Estimated by a model fitted to DFT

compound & space group & case & functional & remark & result \\
\hline
ferroelectric orthorhombic hafnium(IV) oxide & - & nearest-neighbor Se(O)–Nb(Hf) pair & estimated HSE06 hybrid DFT & shallow levels aren't counted & triple acceptor level (2-/3-) above Ev 5.6 eV \\
alpha-aluminum(III) oxide & - & nearest-neighbor Cu(i)–Nb(Al) pair & estimated HSE06 hybrid DFT & shallow levels aren't counted & transition level (4+/3+) above Ev 1.93 eV \\
4H-carborundum & P6_3mc, no. 186 & nearest-neighbor O(i)–Hf(C) pair & ML-estimated HSE06 hybrid DFT & shallow levels aren't counted & donor level (+/0) above Ev 1.63 eV \\